Rough figures, taken from calculations and perturbed at random

According to approximate HSE06, Sc on Hf's site next to a vacancy of O in HfO2 in Pca21 has a pair binding energy (positive = bound) for (Sc_Hf-V_O)^- from Sc_Hf^- + V_O^0 of -0.08 eV.

At the approximate HSE06 level, substitutional Mg on the B site paired with substitutional C on the N site in cubic BN in F-43m shows an ε(−/2−) − E_v of 3.92 eV.

At the approximate HSE06 level, an O self-interstitial paired with substitutional Cl on the O site in corundum (Al2O3) shows a pair binding energy (positive = bound) for neutral defects of 4.18 eV.

According to approximate HSE06, C on Ga's site next to Li on Ga's site in wurtzite GaN in P63mc has a pair binding energy (positive = bound) for n-type limit, E_F = E_c of 1.65 eV.

According to approximate HSE06, substitutional N on the O site paired with substitutional N on the O site in beta-Ga2O3 in C2/m has a pair binding energy (positive = bound) for neutral defects of 1.97 eV.

According to approximate HSE06, Pt on Si's site next to interstitial Si in diamond cubic Si in Fd-3m (remark: Pt_Si–Si_i(0) has rearranged away from the named sites) has a pair binding energy (positive = bound) for (Pt_Si-Si_i)^0 from Pt_Si^0 + Si_i^0 of 3.45 eV.

At the approximate HSE06 level, substitutional C on the O site paired with substitutional As on the Si site in alpha-quartz SiO2 in P3_221 (remark: As_Si–C_O(-3) has rearranged away from the named sites; the host may rearrange around As_Si–C_O(-3); As_Si–C_O(-3) may not be converged; As_Si–C_O can rearrange into a lower defect) shows a pair binding energy (positive = bound) for (As_Si-C_O)^3- from As_Si^- + C_O^2- of -0.87 eV.

According to approximate HSE06, Ca on Al's site next to Li on Al's site in wurtzite AlN in P63mc (remark: the host may rearrange around Ca_Al–Li_Al(+1)) has a pair binding energy (positive = bound) for (Ca_Al-Li_Al)^+ from Ca_Al^0 + Li_Al^+ of 1.4 eV.

According to approximate HSE06, La vacancy in rhombohedral LaAlO3 in R-3c has an ε(+/0) − E_v of 0.04 eV.

At the approximate r2SCAN level, vacancy-assisted diffusion of substitutional Mo on Au sites in cubic Au in Fm-3m (fcc) shows a ΔE_m for 3D migration of 0.55 eV.

According to approximate HSE06, a vacancy on the Si sublattice paired with a vacancy on the C sublattice in 3C-SiC in F-43m (remark: v_Si can rearrange into a lower defect) has a pair binding energy (positive = bound) for (V_C-V_Si)^- from V_C^0 + V_Si^- of 3.21 eV.

At the approximate r2SCAN level, F migration by the interstitial mechanism in TaN in P-6m2 (WC-type) (remark: In r2SCAN a form with the displaced host atom further from the guest, or the host further rearranged, lies up to 1.2 eV below the lowest compact form) shows a migration energy barrier along the [0 0 1] direction of 3.94 eV.

At the approximate r2SCAN level, Zn migration by the interstitial mechanism in C in Fd-3m (diamond-cubic, charge +2) shows a ΔE_m for 3D migration of 0.31 eV.

According to approximate HSE06, substitutional Ta on the Zr site paired with substitutional Ga on the Zr site in baddeleyite (ZrO2) (remark: some electrons of Ga_Zr–Ta_Zr(-3) may be the host's own) has an ε(−/3−) − E_v of 5.32 eV.

At the approximate HSE06 level, a vacancy on the As sublattice paired with substitutional Se on the As site in zinc-blende GaAs (remark: the host may rearrange around Se_As–v_As(0); Se_As–v_As(-2) can rearrange into a lower defect; Se_As–v_As can rearrange into a lower defect) shows an ε(0/2−) − E_v of 1.05 eV.

According to approximate HSE06, Co migration by the interstitial mechanism in SnO2 in P42/mnm (rutile, charge +3) (remark: At the highest saddle the closed shell isn't the lowest electronic state; If the spin changes on the way, to 2 unpaired electrons, the barrier in r2SCAN could be as low as 1.11 eV; If the spin changes on the way, to 2 unpaired electrons, the barrier in HSE06 could be as low as 0.92 eV; If the spin changes on the way, to 4 unpaired electrons, the barrier in r2SCAN in the smaller cell could be as low as 1.18 eV) has a migration energy barrier along the [0 0 1] direction of 2.03 eV.

According to approximate r2SCAN, diffusion of interstitial Be in tetragonal TiSrO3 in I4/mcm (tetragonal, +2 charge state) has a ΔE_m for 3D migration of 1.35 eV.

At the approximate HSE06 level, substitutional Ti on the Mg site paired with substitutional B on the Mg site in B1 MgO (remark: B_Mg–Ti_Mg can rearrange into a lower defect) shows an ε(0/−) − E_v of 5.72 eV.

According to approximate HSE06, a vacancy of O next to interstitial H in HfZrO4 in Pc (an ordered alloy) has an ε(2−/3−) − E_v of 5.35 eV.

According to approximate HSE06, a vacancy on the O sublattice paired with antisite N on the O sublattice in sinoite (Si2N2O) has an ε(+/0) − E_v of 2.11 eV.

According to approximate HSE06, substitutional Ta on the W site paired with substitutional O on the Se site in 2H-WSe2 has a pair binding energy (positive = bound) for p-type limit, E_F = E_v of 0.05 eV.

According to approximate HSE06, Al on Ga's site next to N on O's site in InGaZnO4 in P2/m (an ordered alloy) has an ε(0/−) − E_v of 2.4 eV.

According to approximate HSE06, H in an interstitial position paired with substitutional Y on the Hf site in zircon-type HfSiO4 has an ε(+/0) − E_v of -0.17 eV.

According to approximate HSE06, diffusion of interstitial Ta in tetragonal GeO2 in P4_2/mnm (rutile, +5 charge state) (remark: r2SCAN's barrier changed by -0.85 eV from the smaller supercell to the larger, so it may not be converged in the cell's size; In r2SCAN a form with the displaced host atom further from the guest, or the host further rearranged, lies up to 0.8 eV below the lowest compact form) has a ΔE_m for 3D migration of 1.88 eV.